Surrogate-model predictions

## monoclinic ZrO2, complex of a N interstitial and a Si-on-Zr substitution (N(i)–Si(Zr))
ML-estimated HSE06 hybrid DFT results
binding energy (positive if they attract) (Si_Zr(0) + N_i(-1) → Si_Zr–N_i(-1)): 1.21 eV

## periclase (MgO), complex of a Sc-on-Mg substitution and a Ni-on-Mg substitution (Sc(Mg)–Ni(Mg))
ML-predicted HSE06 hybrid DFT results
binding energy (positive if they attract) (Fermi level at the conduction band's bottom): 0.82 eV

## ZrSiO4 (I4_1/amd, no. 141), complex of a missing Si atom and a Mg-on-Si substitution (v(Si)–Mg(Si))
ML-predicted HSE06 hybrid DFT results
binding energy (positive if they attract) (Mg_Si(0) + v_Si(0) → Mg_Si–v_Si(0)): 1.81 eV

## α-GaN, complex of a missing Ga atom and a Cl-on-N substitution (v(Ga)–Cl(N))
ML-predicted HSE06 hybrid DFT results
binding energy (positive if they attract) (Cl_N(+2) + v_Ga(-2) → Cl_N–v_Ga(0)): 4.05 eV

## HfZrO4 (Pc, no. 7), complex of a Mn interstitial and a Li-on-Hf substitution (Mn(i)–Li(Hf)), an ordered alloy
ML-HSE06 hybrid DFT results
binding energy (positive if they attract) (Li_Hf(-3) + Mn_i(+3) → Li_Hf–Mn_i(0)): 3.3 eV

## InGaZnO4 (P2/m, no. 10), complex of a missing O atom and an Y-on-Zn substitution (v(O)–Y(Zn)), an ordered alloy
ML-HSE06 hybrid DFT results
binding energy (positive if they attract) (Y_Zn(+1) + v_O(0) → Y_Zn–v_O(+1)): -0.01 eV

## HfO2 (Pca21), Li on Hf's site next to Sc on Hf's site
surrogate HSE06 hybrid DFT results
binding energy (positive if they attract) (Li_Hf(-1) + Sc_Hf(-1) → Li_Hf–Sc_Hf(-2)): 0.27 eV

## rutile GeO2, complex of a Li interstitial and a Si-on-Ge substitution (Li(i)–Si(Ge))
estimated HSE06 hybrid DFT results
binding energy (positive if they attract) (Fermi level at the conduction band's bottom): 0.08 eV